Machine-learning estimates, not calculations

4H-SiC, interstitial vanadium atom complexed with Ti at the Si position | ML-hybrid DFT (HSE06) (remark: shallow levels aren't counted) | (0/-1) CTL above the VBM: 2.68 eV
polar orthorhombic HfO₂ (space group Pca2₁), Na at the Hf position complexed with Mg at the Hf position | ML-predicted hybrid DFT (HSE06) (remark: shallow levels aren't counted) | (0/-1) CTL above the VBM: 1 eV